Learned estimates of DFT results for possibly hypothetical materials (not calculations).

Within ML-HSE06 + SOC, the AlAs1−xSbx (x = 0.6875)–ZnxCd1−xTe (x = 0.75) heterointerface on GaSb(001) (remark: this method failed a lab check) is found to have a barrier height for electrons going from AlAs0.3125Sb0.6875 to Zn0.75Cd0.25Te of 0.11 eV.
Within ML-HSE06 + SOC, the In0.375Al0.0625Ga0.5625P–InxGa1−xAs (x = 0.125) heterointerface on GaAs(001) (remark: this method failed a lab check) is found to have a barrier height for electrons going from In0.375Al0.0625Ga0.5625P to In0.125Ga0.875As of -0.43 eV.